Estimates for ideal, clean interfaces

Zn(0001)–Ni2B(112) interface by ML-estimated r²SCAN+rVV10 (remark: this method has passed no lab check, and failed one on pairs that react) → work of separation 3.1 J/m²
tetragonal Mo2B(001) on hexagonal Zr(0001) by ML-estimated r²SCAN+rVV10 → work of separation 4.7 J/m²
Fd-3m TiW(100) [bcc (100)] on Fd-3m LaNi2(111) by ML-estimated r²SCAN+rVV10 → work of separation 3 J/m²
orthorhombic CrB4(100) on orthorhombic Ca2GeO4(010) by ML-estimated r²SCAN+rVV10 (remark: this method failed a lab check: work of separation) → work of separation 1.9 J/m²
Mg(0001)–Ta-terminated Ta2N(0001) interface by ML-estimated r²SCAN+rVV10 (remark: this method has passed no lab check, and failed one on pairs that react) → work of separation 3.1 J/m²
monoclinic Ta2O5(110) on SiO2(001) (P41212) by ML-estimated r²SCAN+rVV10 → work of separation 2 J/m²
orthorhombic IrSi(101) on cubic HoTl(110) by ML-estimated r²SCAN+rVV10 → work of separation 2.8 J/m²
tetragonal Nb5Ge3(110) on cubic TiRe(110) by ML-estimated r²SCAN+rVV10 → work of separation 4.8 J/m²
4H SiC(10-10) on I41/amd ThSiO4(110) by ML-estimated r²SCAN+rVV10 → work of separation 1.7 J/m²
cubic Pt(110) on orthorhombic TaB(010) by ML-estimated r²SCAN+rVV10 → work of separation 6 J/m²
P63/mmc Cr2AlC(0001) on Fm-3m CaF2(110) by ML-estimated r²SCAN+rVV10 (remark: this method failed a lab check: work of separation) → work of separation 0.6 J/m²
tetragonal YSi2(001) on cubic AgBr(100) by ML-estimated r²SCAN+rVV10 (remark: this method failed a lab check: work of separation) → work of separation 1.2 J/m²